At ambient conditions the ML-estimated smallest direct gap of Mo3Nd2O12 is 4.2 eV.